Task: estimate the ML-r2SCAN result for Mg3Ag2Ge [Cmcm].
Answer: ħω_p 5.08 eV

Task: estimate the ML-r2SCAN result for Sc4Au3Mg [R-3m].
Answer: ħω_p 3.44 eV